Crystal  Space group  Case  Method  Remark  Result
MoW2Br12Cl3  P-1  -  ML-r²SCAN+rVV10 and HSE06  -  static dielectric constant 7
a-ZrO2–crystalline HfZrN2 interface  -  -  ML-DFT (r2SCAN)  a learned potential made the glass; this method failed a lab check  effective work function 3.6 eV
bilayer of Nb3GeS8  -  -  ML-r²SCAN+rVV10  this method failed a lab check  work of separation 0.34 J/m²
triclinic NiSi2O5  P-1  -  ML-hybrid DFT (HSE06)  -  electronic permittivity 2.7
Ta2WO8  Cm  (33-1) surface, from the bulk band edges  ML-hybrid DFT (HSE06)  -  ionization energy 8.8 eV
monoclinic MgCrP2O7  C2  -  ML-hybrid DFT (HSE06)  -  predicted band gap 4.1 eV
tetragonal Na9BO6  P4_2/mnm  -  ML-DFT (r2SCAN)  -  electronic permittivity by r2SCAN 2.6
GaGeTe(0001)/BaSnO3(110) heterojunction  -  -  ML-r²SCAN+rVV10 with HSE06 band edges  -  valence offset (film less substrate) 2.7 eV